Approximate values: calculated results with some random noise added.

Result for Sn migration by the vacancy mechanism in Mo (Im-3m, bcc, on Mo's site, paired with a vacancy of Mo), approximate r²SCAN level, solute-vacancy binding energy (positive if they attract): about 0.7 eV.
Our approximate r²SCAN estimate of the solute-vacancy binding energy (positive if they attract) for Au migration by the vacancy mechanism in Mo (Im-3m, bcc, on Mo's site, paired with a vacancy of Mo) is 0.71 eV.
For vacancy-assisted diffusion of substitutional Mo on Ta sites in cubic Ta (Im-3m, bcc), approximate r²SCAN gives the solute-vacancy binding energy (positive if they attract) as about 0.11 eV.
Approximate r²SCAN puts the solute-vacancy binding energy (positive if they attract) for vacancy-assisted diffusion of substitutional Ni on Ag sites in cubic Ag (Fm-3m, fcc) at 0.0 eV.
The approximate r²SCAN number for the solute-vacancy binding energy (positive if they attract) of vacancy-assisted diffusion of substitutional Zr on Au sites in cubic Au (Fm-3m, fcc) is 0.1 eV.
In the approximate r²SCAN description of vacancy-assisted diffusion of substitutional Au on Nb sites in cubic Nb (Im-3m, bcc), the solute-vacancy binding energy (positive if they attract) is about 0.2 eV.
Within approximate r²SCAN, the solute-vacancy binding energy (positive if they attract) for Pd migration by the vacancy mechanism in Al (Fm-3m, fcc, on Al's site, paired with a vacancy of Al) comes to 0.12 eV.
If you need the solute-vacancy binding energy (positive if they attract) for vacancy-assisted diffusion of substitutional Cr on Ru sites in hexagonal Ru (P6₃/mmc, hcp), approximate r²SCAN gives about -0.01 eV.
Evaluating the solute-vacancy binding energy (positive if they attract) for vacancy-assisted diffusion of substitutional Au on Cu sites in cubic Cu (Fm-3m, fcc) with approximate r²SCAN gives about 0.1 eV.
When vacancy-assisted diffusion of substitutional Si on Al sites in cubic Al (Fm-3m, fcc) is treated with approximate r²SCAN, the solute-vacancy binding energy (positive if they attract) is about 0.04 eV.
